| Crystal | Symmetry | Method | Result |
|---|---|---|---|
| NaP₁₅ | P1̄ | ML-r2SCAN+rVV10 | hole effective mass m_p* 1.84 m_0 |
| LiPbYBr6 | P-31c | ML-r2SCAN+rVV10 | hole effective mass m_p* 0.93 m_0 |
| Ba₂CrPaS₆ | P2₁/c | ML-r2SCAN | hole effective mass m_p* 2.09 m_0 |
| Cs₂AsBr₅ | I4mm | ML-r2SCAN+rVV10 | hole effective mass m_p* 2.18 m_0 |
| Sr₄BiI₅ | C2/m | ML-r2SCAN+rVV10 | hole effective mass m_p* 0.71 m_0 |
| AgPH₂O₄ | P1 | ML-r2SCAN | hole effective mass m_p* 6.9 m_0 |
| Sr3Hf4V10O25 | Pbcn | ML-r2SCAN | hole effective mass m_p* 17.5 m_0 |
| dicalcium silicate | Pnma | ML-r2SCAN, averaged at 300 K, over all directions | average hole effective mass 3.7 m_0 |
| ZnPdAs2O7 | P-1 | ML-r2SCAN+U | hole effective mass m_p* 5.2 m_0 |
| Li₂Ag(CO₃)₂ | P2₁/c | ML-r2SCAN | hole effective mass m_p* 4.9 m_0 |
| LuSc₃O₆ | P2₁/m | ML-r2SCAN | hole effective mass m_p* 1.92 m_0 |
| NaSr₃OsO₆ | R3̄c | ML-r2SCAN | hole effective mass m_p* 7.1 m_0 |
| Rb2MnCr4O14·2H2O | P-1 | ML-r2SCAN | hole effective mass m_p* 18.8 m_0 |
| C12H13InO3 | P21 | ML-r2SCAN+rVV10 | hole effective mass m_p* 7.2 m_0 |
| Cs₃Mg₂Sb₂Br₄Cl₇ | P2₁/c | ML-r2SCAN+rVV10 | hole effective mass m_p* 0.99 m_0 |
| Ni₂UO₃N | Immm | ML-r2SCAN | hole effective mass m_p* 5.5 m_0 |
| Ca₃Al₄H₁₈N₁₂ | I4₁/amd | ML-r2SCAN | hole effective mass m_p* 4.2 m_0 |
| cesium hexafluorozirconate | P3̄m1 | ML-r2SCAN | hole effective mass m_p* 21.4 m_0 |
| Li₂PrNdTe₄ | P2/m | ML-r2SCAN | hole effective mass m_p* 0.60 m_0 |
| C4H4N6Se2 | C2/c | ML-r2SCAN+rVV10 | hole effective mass m_p* 4.6 m_0 |
| NiVAsO₆ | P1 | ML-r2SCAN+U | hole effective mass m_p* 5.1 m_0 |
| Cs₂GeCl₄ | I4/mmm | ML-r2SCAN+rVV10 | hole effective mass m_p* 0.195 m_0 |
| Mg3TcH7 | P63/mmc | ML-r2SCAN | hole effective mass m_p* 4.9 m_0 |
| NiGeF₆ | R3̄ | ML-r2SCAN+U | hole effective mass m_p* 18.8 m_0 |
| MnFeIn2O6 | P1 | ML-r2SCAN | hole effective mass m_p* 3.08 m_0 |
| Cs₂NaPaS₄ | P2/m | ML-r2SCAN+rVV10 | hole effective mass m_p* 1.52 m_0 |
| SrFeMnF₆ | P312 | ML-r2SCAN+U | hole effective mass m_p* 31.1 m_0 |
| Ba₃₀Ge₁₀P₂N₃F₅ | P1 | ML-r2SCAN+rVV10 | hole effective mass m_p* 1.65 m_0 |
| K3Mg7Fe4As6O29 | P21/c | ML-r2SCAN+U | hole effective mass m_p* 20.9 m_0 |
| MgInSe2 | P-1 | ML-r2SCAN | hole effective mass m_p* 0.73 m_0 |
| GdHCl₂ | P6₃/mmc | ML-r2SCAN+rVV10 | hole effective mass m_p* 2.14 m_0 |
| Cs4AgIBr2 | P2/m | ML-r2SCAN+rVV10 | hole effective mass m_p* 3.5 m_0 |